Machine-learning estimates, not calculations

Q: What does ML-r²SCAN+rVV10 give for P63/mmc Mg(10-10) on Fm-3m CoSi2(110)?
A: The work of separation (WoS) is 2.4 J m-2.

Q: What does ML-r²SCAN+rVV10 give for CsCl-type YAg(100) with a C49 HfGe₂(010) overlayer?
A: The work of separation (WoS) is 3.64 J m-2.